The numbers that follow are not calculations or measurements: all are machine-learned estimates of what the specified method would give. Some random noise has been added.

With ML-r²SCAN+rVV10, the relaxed separation work (lower of the values for leaving the impurity on the film or on the substrate) for Cu(111)/B-ended NbB2(0001) with 12.0 zirconium atoms per square nanometre between film and substrate (remark: this method has passed no lab check, and failed one on pairs that react) is about 4.1 J m-2.
Modelling the Mo(110)-on-NbC(001) interface carrying carbon at a dose of 1.1e15 cm^-2 (remark: this method has passed no lab check, and failed one on pairs that react) with ML-r²SCAN+rVV10, one finds that the film-substrate work of separation (including relaxation, with the impurity remaining on the surface where it is more stable) is 2.0 J m-2.
Within ML-r²SCAN+rVV10, the work of adhesion (energy per area to part the interface into relaxed surfaces, leaving the impurity where the energy is lower) for CoAl(110) deposited over 4.6e14 boron atoms per square centimetre on MoB2(01-12) (remark: this method has passed no lab check, and failed one on pairs that react) comes to 3.86 J m-2.
The ML-r²SCAN number for the work of adhesion (energy per area to part the interface into relaxed surfaces, leaving the impurity where the energy is lower) of Au(111) on Ni2Si(210) with 4.0 atoms/nm² of sulfur trapped beneath the film (remark: not checked against measurements) is 0.9 J m-2.
In ML-r²SCAN+rVV10, the relaxed separation work (lower of the values for leaving the impurity on the film or on the substrate) associated with N-ended tungsten carbide-type TaN(10-12) coated with TiN(001), with a sheet density of 8.2e14 boron atoms per cm² at the boundary (remark: this method has passed no lab check, and failed one on pairs that react) is 1.5 J m-2.
Here the relaxed separation work for TiAl(101)/AlF3(01-12) with a sheet density of 6.9e14 titanium atoms per cm² between film and substrate (remark: this method failed a lab check: a work of adhesion's change between two substrates) is given by ML-r²SCAN+rVV10 as 1.3 J m-2.
